Formula; Theory; Remark; εs
amorphous HfO2-Ta2O5-SiO2 (molar ratio 95.4:1.5:3); ML-r2SCAN; a learned potential made the glass; 18.7
amorphous Si0.67B0.27Y0.06O0.52N0.88; ML-r2SCAN; a learned potential made the glass; 7.08
amorphous Ga44Sn43Hf13 oxide; ML-r2SCAN; a learned potential made the glass; 14.0
amorphous Al85P15 oxide; ML-r2SCAN; a learned potential made the glass; 7.37
amorphous HfO2-La2O3-Al2O3-Nb2O5 (molar ratio 51.9:18.5:15.6:14.1); ML-r2SCAN; a learned potential made the glass; 19.4
amorphous SiO2-BaO-HfO2 (molar ratio 51:27:22); ML-r2SCAN; a learned potential made the glass; 9.6
amorphous As56W30Ge14 oxide; ML-r2SCAN; a learned potential made the glass; 9.0
amorphous Fe58Bi42 oxide; ML-r2SCAN; a learned potential made the glass; 21.3
amorphous Zr50Hf21Sc18Ta11 oxide; ML-r2SCAN; a learned potential made the glass; 22.1
amorphous Si76Al15Ba9 oxynitride with 69% N; ML-r2SCAN; a learned potential made the glass; 8.8
amorphous SiO2-GeO2 (33 mol% GeO2, balance SiO2); ML-r2SCAN; a learned potential made the glass; 4.31
amorphous Nb38Bi25Si21Al16 oxide; ML-r2SCAN; a learned potential made the glass; 15.8
amorphous V75Hf16Si9 oxide; ML-r2SCAN; a learned potential made the glass; 15.2
amorphous GeO2-ZrO2-HfO2-Li2O (molar ratio 45:34.6:15.7:4.7); ML-r2SCAN; a learned potential made the glass; 13.6
amorphous Al75Cu25 oxide; ML-r2SCAN; a learned potential made the glass; 9.5
amorphous SiO2-Y2O3-Al2O3 (molar ratio 63:26.7:10.3); ML-r2SCAN; a learned potential made the glass; 9.8
amorphous Zn63La28Sn9 oxide; ML-r2SCAN; a learned potential made the glass; 17.3
amorphous Se59Si41; ML-r2SCAN; a learned potential made the glass; 6.64
amorphous Ta2O5-HfO2-WO3-TeO2 (molar ratio 22.7:35.6:22.1:19.6); ML-r2SCAN; a learned potential made the glass; 15.9
amorphous ZrO2-Nb2O5-La2O3-Y2O3 (molar ratio 46.2:23.1:16.9:13.8); ML-r2SCAN; a learned potential made the glass; 23.0
amorphous In2O3-SnO2-Al2O3-Ga2O3 (molar ratio 43.3:33.3:15.8:7.5); ML-r2SCAN; a learned potential made the glass; 14.2
amorphous Hf0.79Ta0.21O1.05N0.7; ML-r2SCAN; a learned potential made the glass; 24.5
amorphous SiO2-Y2O3-B2O3 (molar ratio 91.3:5.4:3.3); ML-r2SCAN; a learned potential made the glass; 4.76
amorphous Zn42Ti38Nb20 oxide; ML-r2SCAN; a learned potential made the glass; 23.0
amorphous MgO-K2O-Na2O (molar ratio 76.5:13.6:9.9); ML-r2SCAN; a learned potential made the glass; 9.3
amorphous Hf64Al31Si5 oxide; ML-r2SCAN; a learned potential made the glass; 15.2
amorphous C29Si71 (density 2.515 g/cm³); ML-r2SCAN; a learned potential made the glass; 17.3
amorphous HfO2-ZnO (molar ratio 65:35); ML-r2SCAN; a learned potential made the glass; 18.0
amorphous HfO2-Al2O3 (molar ratio 99:1); ML-r2SCAN; a learned potential made the glass; 19.1
amorphous Hf0.57Ta0.43O0.22N1.33; ML-r2SCAN; a learned potential made the glass; 26.5
amorphous GeO2-Al2O3-Nb2O5 (molar ratio 89.5:7.7:2.8); ML-r2SCAN; a learned potential made the glass; 6.30
amorphous Si80Lu20 oxide; ML-r2SCAN; a learned potential made the glass; 5.53